# Estimates from a network trained on simulations

We ran ML-r²SCAN+rVV10 on I41/amd Sn(100) on I-42d CuAlSe2(110) (remark: this method failed a lab check) and found that its ideal work of separation is 0.50 J m-2.
When orthorhombic CrMnLaBe3O8 [No. 38] is calculated with ML-r²SCAN+U, the hole effective mass is 5.3 m₀.
When amorphous (HfO2)0.969(Al2O3)0.031 is calculated with ML-r²SCAN+rVV10 (remark: a learned potential made the glass), the Young's modulus of elasticity is 153 GPa.
We ran ML-G0W0 with spin-orbit coupling on tetragonal ordered Mg0.75Hg0.25Se [No. 121] and found that its estimated electronic band gap is 2.96 eV.
When SnZr in contact with a-Al2O3 is calculated with ML-r2SCAN (remark: a learned potential made the glass; this method failed a lab check), the EWF is 3.98 eV.
When orthorhombic Ru4Al2LaSr [No. 21] is calculated with ML-r2SCAN, the ω_p is 3.32 eV.
We ran ML-r2SCAN on Ni2WO5 [P-1] (temperature: 300) and found that its isotopically pure average lattice thermal conductivity at room temperature (r2SCAN, BTE) is 5.3 W/(m K).
When monoclinic LaRbCs2Br6 [No. 12] is calculated with ML-r²SCAN+rVV10, the effective mass of electrons is 15.6 m₀.